Estimates, from a fitted model

For each compound: ML-estimated fusion temperature [K]; ML-estimated highest Γ-point phonon frequency [cm⁻¹]; ML-estimated Debye temperature [K]; ML-estimated volume per atom [Å^3]
GdAg4 is 1203 169 202 19.71
Ce1 Pt3 (Fm-3m) is 1946 169 223 17.80
As1 Na1 is 859 251 242 24.3
Cr1 Ga3 Ir3 is 1509 293 287 14.24
Hf0.08V0.92 is 1948 326 339 14.54
Ni1 Rh2 Sb1 is 1577 227 302 14.15
Cs1.65Rb0.35TeBr6 is 974 201 121 36.3
bromine trichloride is 201 463 140 28.9
Mn3CoF8 is 1290 503 414 12.53
B2 Mg1 S9 Si1 Sm2 is 1313 771 337 19.53
In1 Mn2 is 1292 239 328 15.82
ZnTi is 1397 259 382 15.61
caesium cadmium triiodide is 709 154 106 42.2
Be2 P2 Zn1 is 1660 561 550 14.09
Sb1 Sr1 is 1483 170 213 36.1
Fe2 Pb1 is 1132 222 214 15.99
ScI3 is 1009 248 134 38.3
Cl7 Pb3 is 702 233 147 26.3
As2 Ge1 K2 S6 (P-3) is 755 425 213 25.5
Al6 Ca1 Sc1 is 1423 337 509 19.02
LaCd2PN4 is 1713 953 397 13.69
Bi2Te2Rh3 is 1205 221 191 22.1
Ca0.96Y0.04F2.03 is 1626 361 503 13.54
Sr0.7Ca0.3F2 is 1590 355 401 15.33
As3 Ni1 is 1014 292 328 17.59
Bi1 I3 O2 Sn2 is 755 514 139 29.2
F1 O4 Yb3 is 2497 589 384 13.02
Cd0.95Ca0.05S (P6_3mc) is 1590 308 212 25.1
Dy26 Ru8 Si9 is 1510 294 233 23.2
Br4 Fe1 Rb1 is 631 270 121 33.9
As2 S7 is 481 477 190 24.5
Pb1 S3 Si1 is 1037 635 214 23.6